- Li12Ga2P6S21 (Cc): ML-DFT-r2SCAN electronic contribution to the dielectric constant 4.25
- amorphous Al43Si30Sc27 oxide: ML-r2SCAN+rVV10 (remark: a learned potential made the glass) mass density 3.04 g/cm³